Q: What does ML-r2SCAN give for Ca3Pd2Mg9 (Immm)?
A: The bulk modulus is 40 GPa.

Task: estimate the ML-HSE06 result for a-Ge$_{23}$Te$_{24}$Se$_{53}$ (remark: a learned potential made the glass).
Answer: predicted gap without tail states 1.9 eV

Task: estimate the ML-HSE06+SOC result for InAs$_{0.8125}$Sb$_{0.1875}$/AlAs$_{0.5}$Sb$_{0.5}$, (001) orientation, at the in-plane lattice constant of GaSb (remark: this method failed a lab check).
Answer: hole barrier from the first layer into the second 0.2 eV

Q: What does ML-r2SCAN give for the interface between ZrSi and HfSiO$_{4}$ (remark: a learned potential made the glass; this method failed a lab check)?
A: The effective work function is 3.9 eV.

Q: What does ML-HSE06 give for Si at the As position (Si$_\text{As}$) in Be$_{2}$SnGeAs$_{4}$ (I$\bar{4}$) (remark: further charges may be stable)?
A: The transition level above valence band (0/-1) is 0.1 eV.

Q: What does ML-HSE06 give for the (010) surface of C12H18CdN10O10P2 (P-1) (from the bulk band edges)?
A: The ionization energy is 7.0 eV.

Task: estimate the ML-r2SCAN+U result for BaGaFeO$_{4}$ (P2$_{1}$).
Answer: formation energy -2.3 eV/atom

Task: estimate the ML-r2SCAN+rVV10 result for Ni$_{2}$SnBr$_{6}$ (P$\bar{3}$1c).
Answer: shear modulus 11 GPa

Q: What does ML-r2SCAN give for SrLaYHfO$_{6}$ (101) (P2$_{1}$)?
A: The ionization energy is 4.9 eV.

Task: estimate the ML-r2SCAN+rVV10 with HSE06 band edges result for N on Te's site in InSiTe3 (C2/m) (in the growth that favours it most) (remark: further charges may be stable).
Answer: formation energy with Fermi level in mid gap 3.3 eV

Task: estimate the ML model of a dielectric-dependent hybrid+SOC result for LaLuO$_{3}$/NaTaO$_{3}$, (001) orientation, at the in-plane lattice constant of PbSnO$_{3}$ (remark: this method failed a lab check).
Answer: electron barrier from the first layer into the second -3.0 eV

Q: What does ML-r2SCAN give for SiTeO5 (I-4) (at 300 K)?
A: The isotopically pure lattice thermal conductivity is 16 W/(m K).